Surrogate-model predictions

[estimated r²SCAN+rVV10] Pm-3n W(100) on Fm-3m Pd(111): ideal work of separation (W_sep) = 5.4 J/m2
[estimated r²SCAN+rVV10] film of cubic tantalum(100) on tetragonal palladium sulfide (001) (remark: this method failed a lab check: work of separation): ideal work of separation (W_sep) = 4.3 J/m2
[estimated r²SCAN+rVV10] film of cubic ZrCoBi(110) on cubic K3OI(110): ideal work of separation (W_sep) = 0.4 J/m2
[estimated r²SCAN+rVV10] film of tetragonal copper zinc germanium sulfide (001) on rhombohedral RbSmO2(10-14): ideal work of separation (W_sep) = 0.9 J/m2
[estimated r²SCAN+rVV10] film of tetragonal CoPt(001) on tetragonal Zr3Te(110): ideal work of separation (W_sep) = 5 J/m2
[estimated r²SCAN+rVV10] film of hexagonal YGa2(0001) on cubic yttrium nitride (100) (remark: this method failed a lab check: work of separation): ideal work of separation (W_sep) = 1.5 J/m2
[estimated r²SCAN+rVV10] film of tetragonal titanium aluminide (101) on tetragonal tungsten monoboride (001): ideal work of separation (W_sep) = 4.4 J/m2
[estimated r²SCAN+rVV10] aluminium diboride-type scandium diboride (10−11) with a nickel monoaluminide (110) overlayer (remark: this method has passed no lab check, and failed one on pairs that react): separation work = 3.1 J/m2
[estimated r²SCAN+rVV10] film of tetragonal niobium phosphide (101) on cubic PdGa(111): ideal work of separation (W_sep) = 3 J/m2
[estimated r²SCAN+rVV10] film of cubic CoGa(110) on trigonal zirconium disulfide (0001) (remark: this method failed a lab check: work of separation): ideal work of separation (W_sep) = 0.7 J/m2
[estimated r²SCAN+rVV10] film of rhombohedral ZnPdF6(0001) on rhombohedral RbHoSe2(10-14): ideal work of separation (W_sep) = 1.4 J/m2
[estimated r²SCAN+rVV10] film of cubic palladium(110) on orthorhombic copper zinc silicon sulfide (010) (remark: this method failed a lab check: work of separation): ideal work of separation (W_sep) = 1.6 J/m2
[estimated r²SCAN+rVV10] film of tetragonal InGaAs2(100) [zincblende (110)] on silica(100) [I-42d]: ideal work of separation (W_sep) = 1.1 J/m2
[estimated r²SCAN+rVV10] film of cubic zinc rhodium oxide (110) on cubic strontium chloride (110): ideal work of separation (W_sep) = 1.2 J/m2
[estimated r²SCAN+rVV10] film of hexagonal niobium disilicide (0001) on hexagonal Sc5Ge3(0001): ideal work of separation (W_sep) = 3 J/m2
[estimated r²SCAN+rVV10] film of cubic VIr3(100) on orthorhombic silicon disulfide (010) (remark: this method failed a lab check: work of separation): ideal work of separation (W_sep) = 2.8 J/m2
[estimated r²SCAN+rVV10] film of tetragonal iridium oxide (101) on cubic LaZn(111): ideal work of separation (W_sep) = 4.4 J/m2
[estimated r²SCAN+rVV10] scheelite-type hafnium germanate (112) with a rhodium(111) overlayer (remark: this method failed a lab check: a work of adhesion's change between two substrates): separation work = 2 J/m2
[estimated r²SCAN+rVV10] film of hexagonal molybdenum phosphide (10-11) on trigonal Ni2In3(01-11): ideal work of separation (W_sep) = 2.4 J/m2
[estimated r²SCAN+rVV10] film of tetragonal barium tungstate (112) on cubic boron nitride (110): ideal work of separation (W_sep) = 1.1 J/m2
[estimated r²SCAN+rVV10] film of cubic ruthenium aluminide (100) on cubic sodium chloride (100) (remark: this method failed a lab check: work of separation): ideal work of separation (W_sep) = 0.9 J/m2
[estimated r²SCAN+rVV10] film of orthorhombic antimony selenide (100) on trigonal lanthanum oxysulfide (01-11): ideal work of separation (W_sep) = 0.4 J/m2
[estimated r²SCAN+rVV10] film of rhombohedral molybdenum disulfide (0001) on hexagonal potassium phosphide (10-10): ideal work of separation (W_sep) = 0.5 J/m2
[estimated r²SCAN+rVV10] film of cubic zinc ferrite (110) on cubic barium telluride (100): ideal work of separation (W_sep) = 1 J/m2
[estimated r²SCAN+rVV10] film of tetragonal CoPt(101) on cubic TbHg(111): ideal work of separation (W_sep) = 3.4 J/m2
[estimated r²SCAN+rVV10] film of monoclinic Cu2SiSe3(010) on hexagonal yttrium fluorosulfide (10-10): ideal work of separation (W_sep) = 0.8 J/m2
[estimated r²SCAN+rVV10] film of cubic lead sulfide (111) on tetragonal strontium hydride bromide (001): ideal work of separation (W_sep) = 0.2 J/m2
[estimated r²SCAN+rVV10] film of hexagonal cadmium(10-10) on cubic LaCd(110): ideal work of separation (W_sep) = 1.7 J/m2
[estimated r²SCAN+rVV10] Fm-3m Rb2SnCl6(100) on Cmc21 Si2N2O(110): ideal work of separation (W_sep) = 0.7 J/m2
[estimated r²SCAN+rVV10] film of hexagonal hafnium(10-10) on cubic rhodium(111): ideal work of separation (W_sep) = 5.5 J/m2
[estimated r²SCAN+rVV10] film of cubic AuZn(100) on cubic lithium iodide (100) (remark: this method failed a lab check: work of separation): ideal work of separation (W_sep) = 0.5 J/m2
[estimated r²SCAN+rVV10] film of orthorhombic tungsten ditelluride (001) on hexagonal Nb2AlC(10-10): ideal work of separation (W_sep) = 0.9 J/m2